Machine-learning estimates, not calculations

Compound	Functional	Remark	Interfacial work of separation [J m⁻²]
Ge(110)/Ba$_{3}$MgNb$_{2}$O$_{9}$(11$\bar{2}$0) junction	surrogate r²SCAN+rVV10	-	1.1
P3221 SiO2(10-10) on Pnnm FeSe2(010)	surrogate r²SCAN+rVV10	-	1.6
Ir(111)/Mo$_{5}$Ge$_{3}$(101) junction	surrogate r²SCAN+rVV10	-	4.9
P4/mmm Sr2Nb5O9(001) on Pm-3m TbMg(110)	surrogate r²SCAN+rVV10	-	2
Ba(110) coating on TiSi(210) (FeB structure)	surrogate r²SCAN+rVV10	this method has passed no lab check, and failed one on pairs that react	1.6
ZrH$_{2}$(101)/ZrSiO$_{4}$(100) junction	surrogate r²SCAN+rVV10	this method failed a lab check: work of separation	1.3
KO(010)/cubic CdSe(110) junction	surrogate r²SCAN+rVV10	-	0.4
CuAl$_{2}$(211)/Bi(01$\bar{1}$2) junction	surrogate r²SCAN+rVV10	-	1.1
YNi$_{2}$(111)/ThP(100) junction	surrogate r²SCAN+rVV10	-	2.3
cubic ZrO$_{2}$(111)/TlBiS$_{2}$(0001) junction	surrogate r²SCAN+rVV10	-	0.3
TiGa$_{3}$(112)/SrCeN$_{2}$(10$\bar{1}$4) junction	surrogate r²SCAN+rVV10	this method failed a lab check: work of separation	1.9
Pm-3m ScAl3(100) on Pm-3m LaSn3(100)	surrogate r²SCAN+rVV10	-	2
Nb$_{2}$C(100)/ScSb(100) junction	surrogate r²SCAN+rVV10	-	2.2
SrTiO$_{3}$(110)/Ba$_{4}$Sb$_{2}$O(101) junction	surrogate r²SCAN+rVV10	-	0.8
P63/mmc Ti2InN(0001) on Pm-3m Fe4N(110)	surrogate r²SCAN+rVV10	-	4.7
Ag(111) on KCl(110) (rock salt structure)	surrogate r²SCAN+rVV10	this method failed a lab check: a work of adhesion's change between two substrates	0.4